Machine-learning estimates, not calculations

Within estimated DFT-HSE06, carbon interstitial migration in monoclinic zirconia (space group P21/c) (neutral charge state) is found to have a migration barrier of 2.18 eV. Within ML-predicted DFT-HSE06, the hydrogen-gallium pair (H_i–Ga_Si) in 3C-silicon carbide (space group F-43m) is found to have an E_bind (energy released on pairing) for Ga_Si⁻¹ + H_i⁺¹ -> (Ga_Si–H_i)⁰ of 1.15 eV. The fluorine-copper pair (F_i–Cu_i) in monoclinic hafnium oxide (space group P21/c) was studied in ML-estimated DFT-HSE06 (remark: shallow levels aren't counted), where its trap depth E_c − E_t (+1/0) equals 3.07 eV. Within surrogate DFT-HSE06, the vacancy-strontium pair (Vac_N–Sr_Ga) in gallium nitride (remark: shallow levels aren't counted) is found to have a trap level E_t − E_v (+2/0) of 1.04 eV. B on Al's site next to Ca on Al's site in alpha-Al2O3 (space group R-3c) was studied in ML-estimated DFT-HSE06 (remark: shallow levels aren't counted), where its trap depth E_c − E_t (0/−1) equals 6.53 eV. Iron interstitial migration in bixbyite scandium oxide (space group Ia-3) (neutral charge state) was studied in surrogate DFT-r2SCAN, where its migration barrier equals 0.84 eV. The copper-iron pair (Cu_i–Fe_Ga) in monoclinic gallium oxide was studied in estimated DFT-HSE06 (remark: shallow levels aren't counted), where its trap level E_t − E_v (+1/0) equals 3.15 eV. Arsenic interstitial migration in rutile germanium dioxide (space group P42/mnm) (1- charge state) was studied in ML-predicted DFT-HSE06, where its migration barrier equals 1.1 eV.